Surrogate-model predictions

| Formula | Space group | System | Method | Remark | Result |
|---|---|---|---|---|---|
| monoclinic HfO2 | - | complex of one F atom in place of a host O atom and the B-on-Hf substitution at nearest-neighbour separation | ML-estimated HSE06 | - | energy released by the reaction B_Hf(-2) + F_O(+1) → B_Hf–F_O(-1) 1.1 eV |
| Hf0.5Zr0.5O2 in hafnia's polar orthorhombic form, with Hf and Zr in alternate (001) planes | - | complex of C occupying one Hf site and N at an interstitial site at nearest-neighbour separation | estimated HSE06 | shallow levels aren't counted | transition level above valence band (+5/+3) 1.01 eV |
| GeO2 | P3121 | Br migration by the vacancy mechanism, α-quartz, on O's site, paired with a vacancy of O, charge +1 | ML-predicted HSE06 | - | energy barrier for diffusion (excluding formation) 3.68 eV |
| monoclinic ZrO2 | - | F on O's site next to In on Zr's site | estimated HSE06 | shallow levels aren't counted | transition level for 0/-2 relative to the VBM 5.01 eV |
| θ-Al2O3 | C2/m | N_O-Sn_Al complex | ML-HSE06 | shallow levels aren't counted | ε(+1/0) − E_V 1.48 eV |
| zinc-blende GaAs | - | C_Ga substitution paired with interstitial lithium | ML-estimated HSE06 | - | binding energy (positive if they attract) (C_Ga(-1) + Li_i(+1) → C_Ga–Li_i(0)) 0.79 eV |
| SiC | F-43m | interstitially diffusing Be, q = 0, 3C | estimated r2SCAN | - | diffusion barrier 2.06 eV |
| zinc-blende GaP | - | Be on Ga's site next to interstitial O | surrogate HSE06 | - | binding energy for E_F pinned at mid-gap 0.38 eV |